Estimated by a model fitted to DFT

Formula; Space group; System; Functional; Remark; Result
beta-Ga2O3; -; copper interstitial beside a chlorine atom occupying an oxygen site; ML-estimated HSE06; -; binding energy (positive if they attract) (Cl_O(+1) + Cu_i(+1) → Cl_O–Cu_i(+2)) -0.23 eV
monoclinic ZrO2; P21/c; As_Zr substitution next to substitutional N on the O sublattice; surrogate HSE06; -; binding energy (Fermi level at the host's own trapped hole's level) 0.24 eV
InGaZnO4; P2/m; In on O's site next to Nb on Zn's site, an ordered alloy; surrogate HSE06; -; neutral-state association energy 2.25 eV
TiO2; I41/amd; Ru migration by the interstitial mechanism, anatase, charge +3; ML-r2SCAN; -; rate-limiting migration barrier 1.39 eV
bixbyite Y2O3; -; Hf on Y's site next to Li on Y's site; estimated HSE06; -; binding energy of the complex formed via Hf_Y(+1) + Li_Y(0) → Hf_Y–Li_Y(+1) 0.32 eV
3C-SiC; F-43m; Ba substituting for Si and Sb occupying one Si site side by side; ML-predicted HSE06; -; energy released by the reaction Ba_Si(0) + Sb_Si(+1) → Ba_Si–Sb_Si(+1) 0.13 eV
GaN; P63mc; mobile interstitial Ti carrying total charge +4, wurtzite; ML-HSE06; -; energy barrier for diffusion (excluding formation) 1.89 eV
Y3Al5O12; Ia-3d; Sn interstitial carrying total charge 0, garnet; estimated HSE06; -; activation energy for migration 0.7 eV
tungstenite (WS2); P63/mmc; F-on-S substitution with K on the W sublattice as its nearest neighbour; ML-predicted HSE06; -; binding energy for all-neutral constituents 2.84 eV
zinc-blende InP; -; As on In's site next to interstitial Co; surrogate HSE06; -; binding energy of the pair in charge state +2 -0.02 eV
bixbyite In2O3; -; one N atom in an interstitial position immediately neighbouring a single F interstitial; estimated HSE06; -; fixed-charge binding energy for F_i(-1) + N_i(+1) → F_i–N_i(0) 0.84 eV
monoclinic HfO2; -; Se_O-Ti_Hf pair; ML-estimated HSE06; -; binding energy for Se_O(+6) + Ti_Hf(0) → Se_O–Ti_Hf(+6) 1.13 eV
quartz-type GeO2; -; 0 state of C(O) diffusing via V(O); surrogate r2SCAN; -; diffusion barrier 3.06 eV
GaP; -; C_P–V_P pair in charge state 0, zinc-blende; ML-r2SCAN; -; kinetic barrier to long-range diffusion 2.75 eV
diamond; -; interstitial Be next to a single S atom replacing C; ML-predicted HSE06; shallow levels aren't counted; ε(0/-1) referenced to the valence band edge 4.75 eV
zinc-blende GaAs; F-43m; As vacancy beside a F_As substitution; surrogate HSE06; -; association energy for F_As(0) + v_As(+1) → F_As–v_As(+1) 1.25 eV
wurtzite AlN; -; Cl occupying one N site adjacent to Mn substituting for Al; surrogate HSE06; shallow levels aren't counted; +2/+1 level, VBM-referenced 1.14 eV
Al2O3; -; substitutional Te on the O sublattice diffusing with a O vacancy in charge state +1, corundum; ML-r2SCAN; -; kinetic barrier to long-range diffusion 4.06 eV
TaN; P-6m2; vacancy-mediated vanadium diffusion on the N sublattice, WC-type; estimated r²SCAN; -; migration barrier 4.77 eV
CuAu-I ordered InGaAs2; P-4m2; nearest-neighbor pair of interstitial carbon and tantalum in place of one indium atom, an ordered alloy; surrogate HSE06; -; binding energy with pair and constituents neutral 0.76 eV
HfSiO4; I41/amd; S on O's site next to interstitial vanadium (V, which isn't a vacancy); ML-predicted HSE06 hybrid DFT; -; binding energy (positive if they attract) (S_O(0) + vanadium_i(+2) → S_O–vanadium_i(+2)) 0.44 eV